Approximate values from a learned model for real and hypothetical materials.

crystal, method, remark, result
"interface of In0.25Ga0.75As with In0.625Ga0.375P, pseudomorphic on GaAs(001)", ML-HSE06+SOC, this method failed a lab check, conduction band offset Ec(In0.625Ga0.375P) − Ec(In0.25Ga0.75As) 0.28 eV
"interface of GaAs with Al0.625Ga0.375As0.8125P0.1875, pseudomorphic on GaAs(001)", ML-HSE06+SOC, this method failed a lab check, conduction band offset Ec(Al0.625Ga0.375As0.8125P0.1875) − Ec(GaAs) 0.20 eV
"interface of Al0.125Ga0.875As with In0.75Ga0.25P, pseudomorphic on GaAs(001)", ML-HSE06+SOC, this method failed a lab check, conduction band offset Ec(In0.75Ga0.25P) − Ec(Al0.125Ga0.875As) -0.14 eV
"interface of In0.625Ga0.375As with InAs0.8125P0.1875, pseudomorphic on InP(001)", ML-HSE06+SOC, this method failed a lab check, conduction band offset Ec(InAs0.8125P0.1875) − Ec(In0.625Ga0.375As) 0.00 eV
Al0.125Ga0.875Sb/GaAs0.0625Sb0.9375 on InAs(001), ML-HSE06+SOC, this method failed a lab check, conduction band offset Ec(GaAs0.0625Sb0.9375) − Ec(Al0.125Ga0.875Sb) -0.17 eV
"interface of Sn with GaAs0.8125Sb0.1875, pseudomorphic on InP(001)", ML-HSE06+SOC, this method failed a lab check, conduction band offset Ec(GaAs0.8125Sb0.1875) − Ec(Sn) -0.31 eV
"interface of In0.375Al0.625As0.6875Sb0.3125 with Al0.375Ga0.625As, pseudomorphic on Si0.5Ge0.5(001)", ML-HSE06+SOC, this method failed a lab check, conduction band offset Ec(Al0.375Ga0.625As) − Ec(In0.375Al0.625As0.6875Sb0.3125) 0.19 eV
In0.625Ga0.375As0.6875P0.3125/In0.5Ga0.5As0.375Sb0.625 on InP(001), ML-HSE06+SOC, this method failed a lab check, conduction band offset Ec(In0.5Ga0.5As0.375Sb0.625) − Ec(In0.625Ga0.375As0.6875P0.3125) 0.29 eV
Al0.4375Ga0.5625As/Al0.6875Ga0.3125As0.8125Sb0.1875 on Si0.21875Ge0.78125(110), ML-HSE06+SOC, this method failed a lab check, conduction band offset Ec(Al0.6875Ga0.3125As0.8125Sb0.1875) − Ec(Al0.4375Ga0.5625As) -0.28 eV
Si/In0.6875Al0.3125As0.3125P0.6875 on InP(001), ML-HSE06+SOC, this method failed a lab check, conduction band offset Ec(In0.6875Al0.3125As0.3125P0.6875) − Ec(Si) 0.69 eV
"interface of Si0.375Ge0.625 with GaAs, pseudomorphic on Si0.03125Ge0.96875(001)", ML-HSE06+SOC, this method failed a lab check, conduction band offset Ec(GaAs) − Ec(Si0.375Ge0.625) 0.15 eV
"interface of AlAs0.0625P0.9375 with GaAs0.5625P0.4375, pseudomorphic on InP(001)", ML-HSE06+SOC, this method failed a lab check, conduction band offset Ec(GaAs0.5625P0.4375) − Ec(AlAs0.0625P0.9375) 0.21 eV